Formula & Symmetry & Theory & Remark & Result \\
\hline
glassy Ta53In28Al13Sb6 & - & ML-r2SCAN+rVV10 & a learned potential made the glass & Young modulus 109 GPa \\
Ta8V4Ge6C3O3 & Amm2 & ML-r²SCAN & - & estimated energy band gap 0.00 eV \\